Crystal & Space group & Method & Conduction-band density-of-states effective mass [mₑ] \\
\hline
HfSr$_2$Se$_2$S$_2$ & I4/mmm & ML-r2SCAN+rVV10 & 0.65 \\
C$_2$H$_3$ClCuN & Cc & ML-r2SCAN+rVV10 & 4.5 \\
ordered Cs$_{0.5}$K$_{0.5}$Br & P4/nmm & ML-r2SCAN+rVV10 & 0.38 \\
NaCuF6 & C2/m & ML-DFT (r2SCAN) & 7.8 \\
Ce$_2$Cs$_2$S$_5$ & Cmce & ML-r2SCAN+rVV10 & 16.4 \\
Bi2ZnS5 & Pbca & ML-DFT (r2SCAN) & 1.13 \\
Tc$_{12}$NaCl$_{25}$ & P-1 & ML-r2SCAN+rVV10 & 11.8 \\
Ni$_2$CuBr$_6$ & P4$_2$/mnm & ML-r2SCAN+U & 4.7 \\
VNa$_7$N$_4$ & P4$_2$/nmc & ML-DFT (r2SCAN) & 0.75 \\
GaMnLi$_2$Ge$_4$O$_{12}$ & C2/c & ML-r2SCAN+U & 4.8 \\
Ga$_2$Na$_2$GeS$_6$ & Cc & ML-r2SCAN+rVV10 & 0.63 \\
LaBF$_6$ & P4$_2$/m & ML-DFT (r2SCAN) & 45 \\